{"formula": "tetragonal CaGeN2(001) with a cubic Ag(100) overlayer", "xc": "ML-r2SCAN+rVV10", "remark": "this method failed a lab check", "work of separation [J/m²]": 1.45}
{"formula": "SrSi3P4(102) [I-42m] with a cubic Sr3BiN(110) overlayer", "xc": "ML-r2SCAN+rVV10", "remark": "this method failed a lab check", "work of separation [J/m²]": 1.02}
{"formula": "tetragonal Ca4As2O(101) with a cubic Li(110) overlayer", "xc": "ML-r2SCAN+rVV10", "remark": "this method failed a lab check", "work of separation [J/m²]": 0.93}
{"formula": "orthorhombic ScGe2(021) with an orthorhombic CaAg(001) overlayer, coincidence cell 4", "xc": "ML-r2SCAN+rVV10", "remark": "this method failed a lab check", "work of separation [J/m²]": 1.90}
{"formula": "orthorhombic Cu3PSe4(110) with a hexagonal Sr3GaN3(10-11) overlayer", "xc": "ML-r2SCAN+rVV10", "remark": "this method failed a lab check", "work of separation [J/m²]": 1.29}
{"formula": "cubic TbMg(100) with a cubic PrHg(100) overlayer", "xc": "ML-r2SCAN+rVV10", "remark": "this method failed a lab check", "work of separation [J/m²]": 2.08}
{"formula": "cubic La(111) with a hexagonal Pd2Si(10-10) overlayer, coincidence cell 4", "xc": "ML-r2SCAN+rVV10", "remark": "this method failed a lab check", "work of separation [J/m²]": 3.19}
{"formula": "trigonal SrMg2N2(0001) with a tetragonal BiOBr(001) overlayer", "xc": "ML-r2SCAN+rVV10", "remark": "this method failed a lab check", "work of separation [J/m²]": 0.41}
{"formula": "cubic RbAu(110) with a cubic PtP2(100) overlayer", "xc": "ML-r2SCAN+rVV10", "remark": "this method failed a lab check", "work of separation [J/m²]": 1.06}
{"formula": "hexagonal GaN(10-10) with a cubic TbTe(100) overlayer", "xc": "ML-r2SCAN+rVV10", "remark": "this method failed a lab check", "work of separation [J/m²]": 1.57}
{"formula": "hexagonal WSe2(0001) with a W(110) [Im-3m] overlayer, coincidence cell 2", "xc": "ML-r2SCAN+rVV10", "remark": "this method failed a lab check", "work of separation [J/m²]": 1.20}
{"formula": "P4/nmm BiOI(001) on I4/mmm Ba2SnO4(001), fit 2", "xc": "ML-r2SCAN+rVV10", "remark": "this method failed a lab check", "work of separation [J/m²]": 0.29}
{"formula": "cubic Li2Se(111) with a tetragonal AgGaS2(101) overlayer, coincidence cell 2", "xc": "ML-r2SCAN+rVV10", "remark": "this method failed a lab check", "work of separation [J/m²]": 0.52}
{"formula": "I-43m Li3NbO4(100) on P-4m2 InGaP2(112) [zincblende (110)]", "xc": "ML-r2SCAN+rVV10", "remark": "this method failed a lab check", "work of separation [J/m²]": 0.41}
{"formula": "P-3m1 MgAl2C2(10-11) on P63mc CdS(10-10)", "xc": "ML-r2SCAN+rVV10", "remark": "this method failed a lab check", "work of separation [J/m²]": 0.77}
{"formula": "hexagonal Yb3Si5(10-10) with a cubic LaRh2(100) overlayer", "xc": "ML-r2SCAN+rVV10", "remark": "this method failed a lab check", "work of separation [J/m²]": 3.48}
{"formula": "orthorhombic BaCl2(001) with a monoclinic Co2Al9(101) overlayer", "xc": "ML-r2SCAN+rVV10", "remark": "this method failed a lab check", "work of separation [J/m²]": 0.58}
{"formula": "I4/mmm TiAl3(001) on P4mm BaTiO3(100)", "xc": "ML-r2SCAN+rVV10", "remark": "this method failed a lab check", "work of separation [J/m²]": 2.64}
{"formula": "rhombohedral Ga2O3(0001) with a cubic NiAl(110) overlayer", "xc": "ML-r2SCAN+rVV10", "remark": "this method failed a lab check", "work of separation [J/m²]": 1.60}
{"formula": "orthorhombic MgB7(001) with an orthorhombic SrTa2O6(100) overlayer", "xc": "ML-r2SCAN+rVV10", "remark": "this method failed a lab check", "work of separation [J/m²]": 1.86}
{"formula": "TiO2(100) [P4_2/mnm] with a tetragonal TaBO4(100) overlayer", "xc": "ML-r2SCAN+rVV10", "remark": "this method failed a lab check", "work of separation [J/m²]": 1.88}
{"formula": "R-3c LaAlO3(10-14) on I-42d ZnSnSb2(100)", "xc": "ML-r2SCAN+rVV10", "remark": "this method failed a lab check", "work of separation [J/m²]": 0.56}
{"formula": "hexagonal BaNiO3(11-20) with a cubic YP(100) overlayer", "xc": "ML-r2SCAN+rVV10", "remark": "this method failed a lab check", "work of separation [J/m²]": 1.52}
{"formula": "F-43m BAs(111)B on Pnma MoO3(100)", "xc": "ML-r2SCAN+rVV10", "remark": "this method failed a lab check", "work of separation [J/m²]": 1.07}